amorphous Nb$_2$O$_5$–Si interface; ML-r2SCAN with hybrid band edges (remark: a learned potential made the glass; this method failed a lab check); ΔE$_c$ (Nb$_2$O$_5$ relative to Si) 0.17 eV
trigonal Y$_4$Co$_3$(0001) surface in P$\bar{3}$, no. 147; ML-DFT (r2SCAN); surface energy 0.97 J m-2